Values estimated by a neural network for known or invented materials (not calculations).

ML-r²SCAN+U+rVV10 run on Ti4V3AgO16 in C2/m, (112) surface finished: E_vac − E_VBM = 7.17 eV
ML-r2SCAN meta-GGA run on orthorhombic LaThF7 in P2_12_12_1, (2 1 0) surface plane finished: E_vac − E_VBM = 9.11 eV
ML-r2SCAN meta-GGA run on RbNa2TaO4 in P21/m, (011) surface finished: E_vac − E_VBM = 4.51 eV
ML-r²SCAN+rVV10 run on orthorhombic Sr3BSb2P in Cmce, (0 0 1) surface plane finished: E_vac − E_VBM = 3.86 eV
ML-r2SCAN meta-GGA run on Mg2TaO4 in Cm, (100) surface finished: E_vac − E_VBM = 3.23 eV
ML-r2SCAN meta-GGA run on rhombohedral Ag2TaNbO6 in R3, (0001) surface plane finished: E_vac − E_VBM = 5.65 eV
ML-r²SCAN+rVV10 run on tetragonal MgZnCd2S4 in I-42m, (1 1 0) surface plane finished: E_vac − E_VBM = 6.48 eV
ML-r²SCAN+rVV10 run on MgCa2Br6 in P-31m, (0001) surface finished: E_vac − E_VBM = 7.85 eV
ML-r2SCAN meta-GGA run on tetragonal CaCo2O4 in I4_1/a, (1 0 1) surface plane finished: E_vac − E_VBM = 3.21 eV
ML-r2SCAN meta-GGA run on monoclinic Li2GeN2 in P2_1/c, (0 1 1) surface plane finished: E_vac − E_VBM = 4.04 eV
ML-r2SCAN meta-GGA run on monoclinic Rb2Ba2O3 in C2/m, (0 1 0) surface plane finished: E_vac − E_VBM = 2.29 eV
ML-r2SCAN meta-GGA run on orthorhombic TlCu2Br3 in Cmcm, (1 1 0) surface plane finished: E_vac − E_VBM = 5.18 eV